Estimates, from a fitted model

For each compound: ML-estimated band gap [electron volts]; ML-estimated Vickers hardness [gigapascals]
GeS0.24Se0.76: 1.26, 1.3
Zn(NF3)2I2: 3.36, 1.0
iron hafnium selenide Fe9HfSe15: 0.51, 3.4
Nb3Br7.73Cl0.27: 0.48, 1.9
P2PbS6Tl2: 2.33, 0.9
Ge0.971As0.029S: 1.57, 1.5
rubidium beryllium cadmium phosphide RbBe0.99Cd0.01P: 1.94, 3.8
Ca3Bi(PS4)3: 2.59, 1.9